Estimated by a model fitted to DFT

1. monoclinic HfO2 (P21/c), C on Hf's site next to S on O's site: estimated HSE06 (remark: shallow levels aren't counted) ε(-2/-4) referenced to the valence band edge 5.06 eV
2. wurtzite AlN, substitutional Si on the N site as a nearest neighbour of substitutional Zr on the Al site: ML-predicted HSE06 complex binding energy, Si_N(-1) + Zr_Al(0) → Si_N–Zr_Al(-1) 0.51 eV
3. Sc2O3 (Ia-3), Sb interstitial with charge +5, bixbyite: ML-r2SCAN diffusion barrier 2.5 eV
4. SiC (F-43m), vacancy-mediated Hf diffusion, 3C, on C's site, paired with a vacancy of C, charge +4: estimated HSE06 migration barrier 4.69 eV
5. sapphire (Al2O3), Si occupying one Al site with the Cl_i defect as its nearest neighbour: ML-estimated HSE06 binding energy (positive if they attract) (Si_Al(-1) + Cl_i(-1) → Si_Al–Cl_i(-2)) 1.01 eV
6. bulk 2H-WSe2, mobile interstitial Ru in the 0 charge state: surrogate r2SCAN activation energy for migration 1.42 eV
7. rutile (titanium dioxide), defect pair of the Ti vacancy and a vanadium interstitial: ML-HSE06 hybrid DFT (remark: shallow levels aren't counted) charge-state transition level (+3/+2) referenced to the VBM 0.75 eV
8. β-Ga2O3, 1NN complex of the Ta-on-Ga substitution with the Li-on-Ga substitution: ML-estimated HSE06 binding energy (positive if they attract) (Fermi level at mid-gap) 2.03 eV
9. Y2O3, +1 state of Cl_O bound to a nearest-neighbour O vacancy, bixbyite: ML-r2SCAN migration energy 2.76 eV
10. GeO2, -2 state of mobile interstitial C, α-quartz: estimated r2SCAN energy barrier for diffusion (excluding formation) 1.94 eV
11. bulk 2H-MoS2, Na on Mo's site next to interstitial N: ML-estimated HSE06 binding energy (positive if they attract) (Na_Mo(-2) + N_i(0) → Na_Mo–N_i(-2)) 1.61 eV
12. fluorite CaF2, complex of oxygen in place of one fluorine atom and zinc at a calcium site: ML-estimated HSE06 (remark: shallow levels aren't counted) transition level above valence band (-1/-3) 8.77 eV